CaGa3AlThN6 (space group P1)
functional: ML-GGA-PBEsol
electronic part of the relative permittivity (εel): 6.41

Ag2Mg3F8 (space group C2/m), V_Ag center
functional: ML-HSE
remark: further charges may be stable
(1-/0) defect level above the top of the valence band: 1.10 eV

junction between In0.5625Al0.125Ga0.3125Sb and In0.0625Al0.9375As0.5625Sb0.4375, (001) orientation, at the in-plane lattice constant of In0.875Ga0.125As
functional: ML-HSE06 + SOC
remark: this method failed a lab check
VBM of the first layer relative to the second layer: 0.85 eV

InAl2As3 (space group Cc), In vacancy, in the growth that favours it most
functional: ML-r2SCAN+rVV10 with HSE06 band edges
remark: further charges may be stable
formation energy with the Fermi level at midgap: 2.80 eV

Mo3Ge contact to ZnO(000-1)
functional: ML-r2SCAN with HSE06 band edges
remark: this method failed a lab check
n-type barrier height: 0.05 eV

amorphous B0.6Ga0.4O1.5 gate dielectric on Si3Ge
functional: ML-r2SCAN with hybrid band edges
remark: a learned potential made the glass; this method failed a lab check
conduction band offset (barrier for electrons): 1.54 eV

SrMgNiF6 (space group P-31c)
functional: ML-r2SCAN+U and HSE06
εs: 5.85

Yb2FeC4 (110) (space group Ibam)
functional: ML-r²SCAN
E_surf: 1.25 J/m2

junction between SiGe (Ge fraction 0.03125) and SiGe (Ge fraction 0.5625), (001) orientation, at the in-plane lattice constant of Si0.84Ge0.16
functional: ML-HSE06 + SOC
remark: this method failed a lab check
VBM of the first layer relative to the second layer: -0.50 eV

Ni2In contact to SiGe(100)
functional: ML-r²SCAN
interface energy per unit area: -0.34 J/m2

Nb7Co14Ni22Pd (space group P4/mmm)
functional: ML-r²SCAN
formation energy: -0.11 eV per atom

La4As2S3 (space group R-3m)
functional: ML-r2SCAN+rVV10
formation energy: -2.19 eV per atom

BaPo3 (space group Cmcm)
functional: ML-r2SCAN+rVV10
formation energy: -0.89 eV per atom

LiBaAgSiTe4 (102) (space group I-4)
functional: ML-r²SCAN
E_surf: 0.32 J/m2

ferroelectric orthorhombic ZrO2(110) deposited on rhombohedral LaSb5O12(10-14)
functional: ML-r2SCAN+rVV10 with HSE06 band edges
VBM of the film relative to the substrate: 0.13 eV

RbTl2HSe3F2 (10-11) (space group R-3m)
functional: ML-r²SCAN
ionization potential (IP): 4.90 eV

AlVAsO6 (space group P42nm)
functional: ML-r2SCAN+U and HSE06
electronic part of the relative permittivity (εel): 4.88

amorphous Sr0.6Zr0.4O1.4 on SiGe
functional: ML-r2SCAN with hybrid band edges
remark: a learned potential made the glass; this method failed a lab check
conduction band offset (barrier for electrons): 1.79 eV

BaLu2Hf4S12 (space group P-3)
functional: ML-r2SCAN+rVV10
hole effective mass: 0.92 mₑ

glassy In2O3-Ta2O5-HfO2-Nb2O5 (31.9 mol% HfO2, 21.8 mol% Ta2O5 and 13.4 mol% Nb2O5, balance In2O3)
functional: ML-r²SCAN
remark: a learned potential made the glass
static relative permittivity εr: 18.5

Yb2Ni2Sb (space group Pmmm)
functional: ML-r²SCAN
formation energy: -0.63 eV per atom

Co2Ge2PdRh (10-1) (space group P21)
functional: ML-r²SCAN
CO adsorption energy using the regularized-restored SCAN (r²SCAN) functional: -1.92 eV

Cs2NaRuCl6 (space group P-3m1)
functional: ML-r2SCAN+rVV10
effective mass of electrons: 13.1 mₑ

interface between crystalline NiC and amorphous ZrO2
functional: ML-r²SCAN
remark: a learned potential made the glass; this method failed a lab check
Φm,eff: 4.27 eV

Mn3CuPt2Rh4 (space group I4/mmm)
functional: ML-r²SCAN
plasma frequency: 3.56 eV

MgAl10Cr3PRu (space group P4/mmm)
functional: ML-r²SCAN
estimated energy band gap: 0.00 eV

interface between crystalline TaWN2 and amorphous HfO2
functional: ML-r²SCAN
remark: a learned potential made the glass; this method failed a lab check
Φm,eff: 4.60 eV

Fe7Zr4Ga (space group P-1), (001) surface
functional: ML-RPBE
adsorption energy of atomic nitrogen at the GGA-RPBE level: -1.87 eV

Li3MnB3C2 (space group C2/m), (101) surface
functional: ML-r²SCAN
E_vac − EF: 3.26 eV

Bi2(SeO3)3 (bismuth selenite) (space group P21/c), F_O center, under the most favorable growth conditions for the defect
functional: ML-r2SCAN with HSE06 band edges
remark: further charges may be stable
formation energy with the Fermi level at midgap: 0.78 eV

glassy As25Ba38S15Se22
functional: ML-r2SCAN+rVV10
remark: a learned potential made the glass
per-atom formation energy: -1.36 eV per atom

Rb4Cu2BiP (space group R3)
functional: ML-r2SCAN+rVV10
hole effective mass: 3.5 mₑ